Learned estimates of DFT results for known or invented materials

[ML-r²SCAN] YS/α-Ga2O3(0001): interface energy E_int = -3.3 J/m²
[ML-r²SCAN] Co6Ca9Ge5N4 [P21, monoclinic]: free-carrier plasma frequency = 1.2 eV